# Estimates from a network trained on simulations for materials that may not exist

ML-r²SCAN+rVV10 run on ScAsSe₃ in P2₁/m finished: predicted gap slope with log volume = 1.4 eV
ML-DFT-r2SCAN run on BaF3 in Cmcm finished: predicted gap slope with log volume = 0.5 eV
ML-DFT-r2SCAN run on MgSiF6 in R-3m finished: predicted gap slope with log volume = -6.3 eV
ML-DFT-r2SCAN run on PbCdOF₂ in P2₁/c finished: predicted gap slope with log volume = 1.0 eV
ML-r²SCAN+rVV10 run on ordered CdTe₀.₂₅Se₀.₅S₀.₂₅ in I4̄2m finished: predicted gap slope with log volume = -2.3 eV
ML-r²SCAN+rVV10 run on Ba₂SiS₄ in P2₁/m finished: predicted gap slope with log volume = 1.2 eV
ML-DFT-r2SCAN run on Tl₃Ga₉O₂Se₁₃ in P6̄ finished: predicted gap slope with log volume = -0.3 eV
ML-DFT-r2SCAN run on Sr₃Cd₃(VO₄)₄ in C2/c finished: predicted gap slope with log volume = -0.1 eV
ML-r²SCAN+U run on K₅Fe₇O₁₃ in F23 finished: predicted gap slope with log volume = 1.6 eV
ML-r²SCAN+rVV10 run on C₆H₈Na₂O₁₁P₂ in P1̄ finished: predicted gap slope with log volume = 1.0 eV
ML-DFT-r2SCAN run on Sr₃CdS₄ in R3m finished: predicted gap slope with log volume = -1.3 eV
ML-DFT-r2SCAN run on Ti3PbO8 in Fm-3m finished: predicted gap slope with log volume = -4.6 eV
ML-DFT-r2SCAN run on CaCdTi2O6 in R3 finished: predicted gap slope with log volume = -1.3 eV
ML-DFT-r2SCAN run on Ag₃AlS₃ in P2₁/m finished: predicted gap slope with log volume = 0.1 eV
ML-DFT-r2SCAN run on Zn₃PtO₅ in Pbam finished: predicted gap slope with log volume = -2.0 eV
ML-r²SCAN+rVV10 run on C₁₀H₈ClMnAl₃O₂ in P1̄ finished: predicted gap slope with log volume = 1.0 eV
ML-r²SCAN+U run on CaNiMnF₆ in P312 finished: predicted gap slope with log volume = 1.8 eV
ML-r²SCAN+U run on Ca₂CrF₈ in P1̄ finished: predicted gap slope with log volume = 0.1 eV
ML-r²SCAN+rVV10 run on C₈H₇N₃O₂ in P1̄ finished: predicted gap slope with log volume = 1.3 eV
ML-DFT-r2SCAN run on Hg₃Se₂F₂ in I2₁3 finished: predicted gap slope with log volume = 0.8 eV
ML-r²SCAN+rVV10 run on In₈SnPbSe₁₄ in C2 finished: predicted gap slope with log volume = 1.3 eV
ML-DFT-r2SCAN run on AlVO₄ in R3̄ finished: predicted gap slope with log volume = -1.1 eV
ML-r²SCAN+rVV10 run on C₁₀H₆N₂Se₂ in P1̄ finished: predicted gap slope with log volume = 2.3 eV
ML-r²SCAN+rVV10 run on ordered Hg₀.₈Cd₀.₂Se in I4̄ finished: predicted gap slope with log volume = -1.4 eV